Approximate values from a learned model (not first-principles results)

crystalline Nb3Ca on amorphous HfO2 by ML-r2SCAN meta-GGA (remark: a learned potential made the glass; this method failed a lab check) -> effective workfunction Φ_eff 3.40 eV
a-P0.9Be0.1O2.35/GaAs interface by ML-r²SCAN with hybrid band edges (remark: a learned potential made the glass; this method failed a lab check) -> conduction-band offset ΔEc (insulator relative to the semiconductor) 3.99 eV
BaNiAs2 (space group P1) by ML-r2SCAN meta-GGA -> compression modulus 59 GPa
amorphous Ti70Ge26Ba4 oxide by ML-r²SCAN+rVV10 (remark: a learned potential made the glass) -> E_form -2.89 eV/atom
(001) Ca2MgTeO6 surface (space group I4/m), from the bulk band edges by ML-HSE06 hybrid DFT -> ionization potential (IP) 5.87 eV
HgBeSe2 (space group Aem2), temperature: 300 K by ML-r²SCAN+rVV10 -> isotopically pure κph 1.44 W/mK
NbSb on amorphous ZrO2 by ML-r2SCAN meta-GGA (remark: a learned potential made the glass; this method failed a lab check) -> effective workfunction Φ_eff 4.41 eV
ScAg4 (space group I4/m) by ML-r2SCAN meta-GGA -> resistivity ρ at 300 K 9.9 μΩ·cm
Nb3Te/GaAs (110) metal-semiconductor junction by ML-r²SCAN with HSE06 band edges (remark: this method failed a lab check) -> n-type barrier height 0.64 eV
Zr5Ga2Cu20Si3 (space group Cmmm) by ML-r2SCAN meta-GGA (remark: without LO-TO splitting) -> highest optical phonon frequency at Γ 383 1/cm
Sn/GaN (10-10) metal-semiconductor junction by ML-r²SCAN with HSE06 band edges (remark: this method failed a lab check) -> n-type barrier height 0.94 eV
Re (0001) deposited on orthorhombic perovskite-type NaTaO3 (001) by ML-r²SCAN+rVV10 (remark: this method failed a lab check) -> interfacial work of separation 1.41 J/m2
(10-11) Os2Ga surface (space group R-3m) by ML-r2SCAN meta-GGA -> E_vac − EF 4.91 eV
BT2 (space group Pnma), gallium on the titanium site by ML-HSE06 hybrid DFT (remark: further charges may be stable) -> (-/0) defect level above the top of the valence band 1.23 eV
(01-12) ZrTi5SnSe10 surface (space group R-3m) by ML-r2SCAN meta-GGA -> surface energy per unit area 0.39 J/m2
(001) AuTcO2 surface (space group P2/m) by ML-RPBE -> E_ads of NH3 (RPBE) -0.74 eV